Within ML-r2SCAN with hybrid band edges, the Si0.8Be0.2O1.8/Si3Ge heterojunction (remark: a learned potential made the glass; this method failed a lab check) is found to have a conduction-edge offset (barrier for electrons) of 3.40 eV.